Estimates, from a fitted model

ML-estimated energy gap [eV]
Al₀.₁₃₅In₀.₅Ga₀.₃₆₅As₀.₁₁P₀.₈₉ is 1.9
CdSe₀.₁S₀.₉ [P6₃mc] is 2.3
Ca3Co2N4 is 0.69
Sm2Al2IO9 is 4.0
sodium cadmium oxide (Na₆CdO₄) is 3.0
Cd₀.₁Ga₀.₉Sb₀.₈Te₀.₂ is 0.8
Rb₂Li₀.₉₉Na₀.₀₁VCl₆ is 2.7
KInSe1.95S0.05 is 2.5
B0.1Ga0.9As is 1.4
CsSn₀.₂₃Ge₀.₇₇Br₃ is 2.3
calcium magnesium sulfide (Ca₀.₃Mg₀.₇S) is 4.7
TiLi₂SO₆ is 3.8
cesium zirconium nitride (Cs₂ZrN₂) is 2.1
Fe₀.₁₇Hf₀.₉₅Si₀.₀₅Se₂ is 0.63
AlBa₂SbO₆ is 3.8
Cs₃Bi₀.₂Sb₁.₈Cl₉ is 2.9